Estimated by a model fitted to DFT

{"formula": "Cu(100)/LaN(100)", "xc": "ML-predicted r2SCAN+rVV10", "remark": "this method failed a lab check: work of separation", "ideal work of separation [J/m²]": 1.7}
{"formula": "NiS(02-21)/CoPt(001)", "xc": "ML-predicted r2SCAN+rVV10", "ideal work of separation [J/m²]": 3.3}
{"formula": "TmTl(100)/Ag(100)", "xc": "ML-predicted r2SCAN+rVV10", "ideal work of separation [J/m²]": 2.33}
{"formula": "Cu(110)/SrO(100)", "xc": "ML-predicted r2SCAN+rVV10", "remark": "this method failed a lab check: work of separation", "ideal work of separation [J/m²]": 1.42}
{"formula": "ThTe(110)/AgI(100)", "xc": "ML-predicted r2SCAN+rVV10", "remark": "this method failed a lab check: work of separation", "ideal work of separation [J/m²]": 0.85}
{"formula": "Ti6O(0001)/CdF2(111)", "xc": "ML-predicted r2SCAN+rVV10", "remark": "this method failed a lab check: work of separation", "ideal work of separation [J/m²]": 3.34}
{"formula": "Ca(001) on a NaCl(110) substrate", "xc": "ML-predicted r2SCAN+rVV10", "remark": "this method failed a lab check: a work of adhesion's change between two substrates", "ideal work of separation [J/m²]": 0.51}
{"formula": "Fe(110) on AlN(11−20) (wurtzite structure)", "xc": "ML-predicted r2SCAN+rVV10", "remark": "this method failed its lab check", "ideal work of separation [J/m²]": 2.57}
{"formula": "TbAs(100)/NbAu2(10-11)", "xc": "ML-predicted r2SCAN+rVV10", "ideal work of separation [J/m²]": 2.03}
{"formula": "NiAl(110)/SnS(100)", "xc": "ML-predicted r2SCAN+rVV10", "remark": "this method failed a lab check: work of separation", "ideal work of separation [J/m²]": 0.86}
{"formula": "Fd-3m YNi2(110) on Pm-3m BaZrO3(110)", "xc": "ML-predicted r2SCAN+rVV10", "remark": "this method failed a lab check: work of separation", "ideal work of separation [J/m²]": 1.84}
{"formula": "monoclinic MoO2(100)/Sn(100)", "xc": "ML-predicted r2SCAN+rVV10", "ideal work of separation [J/m²]": 0.8}
{"formula": "Cr(100)/Pt(100)", "xc": "ML-predicted r2SCAN+rVV10", "ideal work of separation [J/m²]": 5.04}
{"formula": "Cmcm ScGe(001) on F-43m GaN(110)", "xc": "ML-predicted r2SCAN+rVV10", "remark": "this method failed a lab check: work of separation", "ideal work of separation [J/m²]": 2.08}
{"formula": "Ru(10-11)/Mg2Si(110)", "xc": "ML-predicted r2SCAN+rVV10", "remark": "this method failed a lab check: work of separation", "ideal work of separation [J/m²]": 3.43}
{"formula": "SiTe2(0001)/LaRhO3(110)", "xc": "ML-predicted r2SCAN+rVV10", "remark": "this method failed a lab check: work of separation", "ideal work of separation [J/m²]": 1.06}
{"formula": "hexagonal YSi2(10-11)/PtSi(101)", "xc": "ML-predicted r2SCAN+rVV10", "ideal work of separation [J/m²]": 2.2}
{"formula": "YB12(100)/Ag2O3(010)", "xc": "ML-predicted r2SCAN+rVV10", "remark": "this method failed a lab check: work of separation", "ideal work of separation [J/m²]": 7.32}
{"formula": "NiB(010)/Co2Si(001)", "xc": "ML-predicted r2SCAN+rVV10", "ideal work of separation [J/m²]": 3.41}
{"formula": "YPt2(100)/LiGa(111)", "xc": "ML-predicted r2SCAN+rVV10", "ideal work of separation [J/m²]": 2.16}
{"formula": "Hf3Al3C5(0001)/FeNi3(111)", "xc": "ML-predicted r2SCAN+rVV10", "ideal work of separation [J/m²]": 3.73}
{"formula": "Os(0001) on an AlPO4(10−12) substrate", "xc": "ML-predicted r2SCAN+rVV10", "remark": "this method failed a lab check: a work of adhesion's change between two substrates", "ideal work of separation [J/m²]": 1.03}
{"formula": "Ta(110) on a TaN-terminated Ta2N(11−21) substrate", "xc": "ML-predicted r2SCAN+rVV10", "remark": "this method has passed no lab check, and failed one on pairs that react", "ideal work of separation [J/m²]": 4.59}
{"formula": "GdScO3(100)/Cu2GeSe3(010)", "xc": "ML-predicted r2SCAN+rVV10", "ideal work of separation [J/m²]": 1.11}
{"formula": "P4/mmm CuAu(001) on I41/amd Mo2N(001)", "xc": "ML-predicted r2SCAN+rVV10", "ideal work of separation [J/m²]": 3.73}
{"formula": "VIr3(110)/ScPt3(100)", "xc": "ML-predicted r2SCAN+rVV10", "ideal work of separation [J/m²]": 4.99}
{"formula": "R-3m MoB2(10-14) on P-3m1 Ag2F(10-10)", "xc": "ML-predicted r2SCAN+rVV10", "ideal work of separation [J/m²]": 1.93}
{"formula": "TiTe2(0001)/LaPd3(111)", "xc": "ML-predicted r2SCAN+rVV10", "ideal work of separation [J/m²]": 1.33}
{"formula": "SrNb4O6(001)/CdTe(100)", "xc": "ML-predicted r2SCAN+rVV10", "remark": "this method failed a lab check: work of separation", "ideal work of separation [J/m²]": 0.91}
{"formula": "P4/nmm BiOF(001) on P42/nmc ZrO2(001)", "xc": "ML-predicted r2SCAN+rVV10", "ideal work of separation [J/m²]": 1.04}
{"formula": "Pm-3m PdCu3(111) on Cmcm HfGe2(010)", "xc": "ML-predicted r2SCAN+rVV10", "ideal work of separation [J/m²]": 3.06}
{"formula": "Ama2 Sr2SnS4(100) on I-42d CuInSe2(110)", "xc": "ML-predicted r2SCAN+rVV10", "ideal work of separation [J/m²]": 0.53}